| Crystal | Symmetry | Functional | Heat of formation [eV/atom] |
|---|---|---|---|
| KRbBa3Ni9Pd9 | P2/m | ML-r2SCAN+rVV10 | -0.11 |